Surrogate-model predictions for real and hypothetical materials (not simulated directly).

At the ML-r²SCAN with HSE06's shift level, amorphous Ti-As-Se (31 at.% As and 31 at.% Se, balance Ti) (remark: a learned potential made the glass; this method failed a lab check) shows an estimated Tauc gap of 1.9 eV. According to ML-r²SCAN+rVV10, C$_{14}$H$_{34}$CuP$_4$O$_{18}$S$_2$ (P-1) has an estimated E$_g$ of 1.6 eV. At the ML-r²SCAN+rVV10 level, C$_3$H$_6$Br$_2$Cu$_2$N$_6$ (P2$_1$/m) shows an electron effective mass m* of 1.0 m₀. According to ML-r²SCAN, the (201) surface of Cs4K2CuSi2O8 (P42/mnm) has an E$_{surf}$ of 0.4 J m-2.